Wherever a method is named below, the value is a machine-learned estimate of what it would give, not a calculation or measurement. Some random noise has been added.

System: an extra Hf atom between lattice sites at the buried interface of NiGe-covered Si(001) (remark: an idealized interface); functional: estimated r2SCAN; best-site segregation energy: -2.8 eV.
The segregation energy (energy change on moving the dopant from inside the semiconductor to its most stable interface site) for the Ti/Si(110) heterointerface hosting substitutional Sb on the Si site (remark: an idealized interface), according to estimated r2SCAN, is -1.3 eV.
If you need the segregation energy for interstitial Nb where CaGe2 meets Si(111) (remark: an idealized interface), estimated r2SCAN gives -0.39 eV.
According to estimated r2SCAN, the segregation energy (energy change on moving the dopant from inside the semiconductor to its most stable interface site) for Ta at an interstitial site at an interface site in the PdCu3 (relaxed from COD 5910109)/Si(111) stack (remark: an idealized interface) equals about -2.1 eV.
The table lists the estimated r2SCAN bulk-to-interface transfer energy (dopant energy at the best interface site minus that in the semiconductor) for an interface between amorphous Sc0.9Al0.1O1.5 and Si(001) containing Ga on the Si sublattice (remark: an idealized interface; a learned potential made the glass) as 0.2 eV.
For reference, the estimated r2SCAN segregation energy per dopant atom for one Pd atom in an interstitial position at the interface between Ti and SiGe(001) (remark: an idealized interface) is -2.0 eV.
Here the energy of segregation (dopant at the optimal interface site minus dopant in the semiconductor) for an extra W atom between lattice sites sitting between the RhSi (FeSi type) film and the Si(110) surface (remark: an idealized interface) is given by estimated r2SCAN as -1.8 eV.
[estimated r2SCAN] The interfacial segregation energy for an interstitial F atom at an interface site in the Er5Si3/Si(111) stack (remark: an idealized interface) is -4.9 eV.
This section concerns one Se atom in place of a host Si atom located at the Si(110)/Sb (arsenic type) boundary (remark: an idealized interface), whose segregation energy (energy change on moving the dopant from inside the semiconductor to its most stable interface site) in estimated r2SCAN is -1.4 eV.
For the segregation energy (dopant energy at the best interface site minus that inside the semiconductor) for one Cu atom in an interstitial position at the junction of La3Se4 (relaxed from COD 1537932) and Ge(001) (remark: an idealized interface), the estimated r2SCAN value is -1.1 eV.
For one Mn atom in an interstitial position located at the Si(001)/Rh2Ge boundary (remark: an idealized interface), we find the estimated r2SCAN segregation energy per dopant atom to be -2.17 eV.
